Compound & Space group & Theory & L* \\
\hline
Pd$_5$Ti$_5$Zr$_2$ & No. 12 & ML-r2SCAN meta-GGA & 78.7 \\
Cs$_2$Li$_2$Te$_4$V & No. 21 & ML-r2SCAN+rVV10 & 53.3 \\
AuFe$_4$Si$_5$ & No. 123 & ML-r2SCAN meta-GGA & 74.2 \\
N$_{40}$Y$_{17}$Zr$_{20}$ & No. 166 & ML-r2SCAN meta-GGA & 50.4 \\
CoHfIrMg & No. 216 & ML-r2SCAN meta-GGA & 76.3 \\
Ge$_2$YZn$_5$ & No. 71 & ML-r2SCAN meta-GGA & 81.7 \\
CaGa$_2$Hf & No. 123 & ML-r2SCAN+rVV10 & 79.6 \\
Be$_3$P$_4$Pd$_2$Zn$_2$ & No. 164 & ML-r2SCAN meta-GGA & 64.6 \\